Output of a DFT surrogate for materials that may not exist (not first-principles results)

Calculations on a (110) slab of BeCN2 in I-42d, no. 122 (from the bulk band edges) with ML-r²SCAN yield an ionisation energy of 7.10 eV.

With ML-r²SCAN+rVV10, we obtain for a (100) slab of Be4Se2SO in Pnma, no. 62 (from the bulk band edges) an ionisation energy of 6.32 eV.

Calculations on a (001) slab of AgPt2S4 in P2/m, no. 10 (from the bulk band edges) with ML-r²SCAN yield an ionisation energy of 4.58 eV.

With ML-HSE, we obtain for a (001) slab of LaYCo2O6 in Pmc21, no. 26 (from the bulk band edges) an ionisation energy of 6.34 eV.

Calculations on the (0001) surface of FrGa(SO4)2 in P-3 (from the bulk band edges) with ML-r²SCAN yield an ionisation energy of 5.85 eV.

With ML-HSE, we obtain for the (001) surface of GdNbO4 in I41/a (from the bulk band edges) an ionisation energy of 8.41 eV.

With ML-HSE, we obtain for a (100) slab of Ti2Pt2InBi in Pc, no. 7 (from the bulk band edges) an ionisation energy of 4.54 eV.

Calculations on a (11-20) slab of ZnSnAsP in R3m, no. 160 (from the bulk band edges) with ML-HSE yield an ionisation energy of 5.11 eV.